{"formula": "amorphous Fe88Zn7B5 oxide", "xc": "ML-DFT (r2SCAN)", "remark": "a learned potential made the glass", "static relative permittivity ε_r": 14.6}
{"formula": "amorphous Hf52Y26Fe22 oxide", "xc": "ML-DFT (r2SCAN)", "remark": "a learned potential made the glass", "static relative permittivity ε_r": 19.0}